Surrogate-model predictions

With ML-HSE06, we obtain for B on Si's site next to interstitial F in 4H-SiC in P63mc (remark: shallow levels aren't counted) a transition level above valence band (0/-2) of 2.16 eV.
Calculations on the V_Ga defect as a nearest neighbour of Be at an interstitial site in wurtzite GaN in P63mc with ML-predicted HSE06 (remark: shallow levels aren't counted) yield a position of the +2/+1 level above the VBM of 0.02 eV.
With ML-predicted HSE06, we obtain for a Cr_i interstitial beside Ca at a Hf site in HfO2 in Pca21 an energy released by the reaction Ca_Hf(-2) + Cr_i(+4) → Ca_Hf–Cr_i(+2) of 2.23 eV.
Calculations on one N atom in an interstitial position in the first coordination shell of one Ni atom in an interstitial position in rutile GeO2 with ML-estimated HSE06 (remark: shallow levels aren't counted) yield a transition level for +1/0 relative to the VBM of 2.44 eV.
With ML-HSE06, we obtain for Cd substituting for Zr next to the Ti-on-Zr substitution in HfZrO4 in Pc (an ordered alloy) (remark: shallow levels aren't counted) a E(-1/-2) − E_VBM of 1.19 eV.
Calculations on C migration by the vacancy mechanism in InP in F-43m (zinc-blende, on P's site, paired with a vacancy of P, charge 0) with ML-r2SCAN yield a kinetic barrier to long-range diffusion of 2.24 eV.
Calculations on diffusing As interstitials, q = +1 in Al2O3 in R-3c (corundum) with surrogate HSE06 yield a kinetic barrier to long-range diffusion of 2.17 eV.
Calculations on Ta atom at an interstitial site in charge state +3 in AlN (wurtzite) with estimated r2SCAN yield a kinetic barrier to long-range diffusion of 1.81 eV.
With ML-predicted HSE06, we obtain for the 1NN complex of a vacancy on the Si sublattice with the Na interstitial in alpha-quartz SiO2 in P3221 (remark: shallow levels aren't counted) a transition level above valence band (-1/-2) of 4.41 eV.
With ML-HSE06, we obtain for the C_i-Na_i pair in diamond cubic Si in Fd-3m (remark: shallow levels aren't counted) a ε(0/-1) measured down from the conduction band edge of 0.05 eV.
With surrogate HSE06, we obtain for Zr on Zn's site next to interstitial Na in InGaZnO4 in P2/m (an ordered alloy) a binding energy with the Fermi level at mid-gap of -0.6 eV.
With surrogate HSE06, we obtain for an interstitial Cu atom and In at a site normally held by Zr side by side in monoclinic ZrO2 in P21/c (remark: shallow levels aren't counted) a +2/+1 ionization level above the VBM of 0.65 eV.
Calculations on Ca on the In sublattice next to the Ge_In substitutional defect in bixbyite In2O3 in Ia-3 with ML-predicted HSE06 (remark: shallow levels aren't counted) yield a thermodynamic +1/0 level above the valence band of 0.47 eV.
With ML-predicted HSE06, we obtain for the interstitial Fe atom in the +2 charge state in SnO (tetragonal) a hopping barrier for long-range diffusion of 0.65 eV.
With estimated HSE06, we obtain for the Mg_C-O_i complex in C in Fd-3m a fixed-charge binding energy for Mg_C(-1) + O_i(0) → Mg_C–O_i(-1) of 2.94 eV.
Calculations on a magnesium atom occupying a boron site next to substitutional selenium on the nitrogen sublattice in cubic BN with ML-predicted HSE06 (remark: shallow levels aren't counted) yield a ε(+1/0) referenced to the valence band edge of 0.67 eV.
Calculations on Hf migration by the interstitial mechanism in BAs in F-43m (zinc-blende, charge +2) with ML-estimated HSE06 yield a migration barrier of 2.44 eV.
Calculations on the O_N-Zr_Si pair in beta-Si3N4 with ML-predicted HSE06 (remark: shallow levels aren't counted) yield a thermodynamic +1/-1 level above the valence band of 3.73 eV.